Rough figures, taken from calculations and perturbed at random

We ran approximate hybrid DFT (HSE06) on S on C's site next to Sc on Si's site in 4H-SiC (P63mc) and found that its binding energy of the complex (positive if bound) for EF at the CBM is 0.37 eV. We ran approximate hybrid DFT (HSE06) on As on C's site next to As on C's site in C (Fd-3m) (remark: As_C–As_C(-1) has rearranged away from the named sites; the host may rearrange around As_C–As_C(-1); As_C–As_C(-1) may not be converged) and found that its binding energy of the complex (positive if bound) for EF at the CBM is 2.16 eV. When the Re(W)–V(W) complex in 2H-tungsten diselenide is calculated with approximate hybrid DFT (HSE06) (remark: the donor level of Re_W is probably too deep), the binding energy of the complex (positive if bound) for Re(W)^• + V(W)′ ⇌ (Re(W)–V(W))^× is 0.39 eV. When the As(Ga)–Mg(Ga) complex in zinc blende gallium(III) arsenide is calculated with approximate hybrid DFT (HSE06), the binding energy of the complex (positive if bound) for As(Ga)^•• + Mg(Ga)′ ⇌ (As(Ga)–Mg(Ga))^• is 0.44 eV. When the V(O)–V(Sn) complex in α-stannous oxide is calculated with approximate hybrid DFT (HSE06), the binding energy of the complex (positive if bound) for neutral defects is 1.78 eV. We ran approximate hybrid DFT (HSE06) on Al on In's site next to Si on In's site in bixbyite In2O3 (Ia-3) and found that its binding energy of the complex (positive if bound) for Al(In)^× + Si(In)^• ⇌ (Al(In)–Si(In))^• is 0.14 eV. We ran approximate hybrid DFT (HSE06) on P on Si's site next to Sb on Si's site in zinc-blende SiGe (F-43m) (an ordered alloy) (remark: P_Si(+1) can rearrange into a lower defect) and found that its binding energy of the complex (positive if bound) for P(Si)^• + Sb(Si)^• + e⁻ ⇌ (P(Si)–Sb(Si))^• is -0.49 eV. We ran approximate hybrid DFT (HSE06) on the V(O)–H(i) complex in zircon-type ZrSiO4 and found that its binding energy of the complex (positive if bound) for V(O)′′ + H(i)′ ⇌ (V(O)–H(i))′′′ is 1.03 eV. We ran approximate hybrid DFT (HSE06) on the C(O)–Ti(Hf) complex in monoclinic ordered Hf0.5Zr0.5O2 (Pc) (ordered mixed crystal) and found that its binding energy of the complex (positive if bound) for C(O)^•• + Ti(Hf)^× ⇌ (C(O)–Ti(Hf))^•• is 1.48 eV. We ran approximate hybrid DFT (HSE06) on C on O's site next to Hf on Ga's site in beta-Ga2O3 (C2/m) (remark: C_O–Hf_Ga(+5) may not be converged; the host may rearrange around C_O–Hf_Ga(+5)) and found that its binding energy of the complex (positive if bound) for C(O)^•••• + Hf(Ga)^• ⇌ (C(O)–Hf(Ga))^••••• is -2.06 eV. We ran approximate hybrid DFT (HSE06) on Cl on O's site next to Ge on Zr's site in monoclinic ZrO2 (P21/c) (remark: Cl_O–Ge_Zr(+5) may not be converged; the host may rearrange around Cl_O–Ge_Zr(+5); the host may rearrange around Cl_O(+3)) and found that its binding energy of the complex (positive if bound) for Cl(O)^••• + Ge(Zr)^• + h⁺ ⇌ (Cl(O)–Ge(Zr))^••••• is 1.04 eV. When the N(i)–N(i) complex in wurtzite gallium(III) nitride is calculated with approximate hybrid DFT (HSE06), the binding energy of the complex (positive if bound) for N(i)^× + N(i)^• ⇌ (N(i)–N(i))^• is 2.06 eV. We ran approximate hybrid DFT (HSE06) on Zr on Al's site next to a vacancy of Al in wurtzite AlN (P63mc) (remark: v_Al can rearrange into a lower defect) and found that its binding energy of the complex (positive if bound) for EF at midgap is 1.8 eV. When the Zr(Hf)–F(i) complex in monoclinic hafnia is calculated with approximate hybrid DFT (HSE06) (remark: the host may rearrange around Zr_Hf–F_i(0); Zr_Hf–F_i can rearrange into a lower defect; the host may rearrange around F_i(0); F_i can rearrange into a lower defect), the binding energy of the complex (positive if bound) for neutral defects is 0.36 eV. When the S(Ge)–Si(Ge) complex in diamond-cubic germanium (Fd-3m) is calculated with approximate hybrid DFT (HSE06), the binding energy of the complex (positive if bound) for EF at midgap is -0.04 eV. When the Se(S)–Ti(Mo) complex in 2H-molybdenum disulphide is calculated with approximate hybrid DFT (HSE06), the binding energy of the complex (positive if bound) for EF at the VBM is 0.01 eV.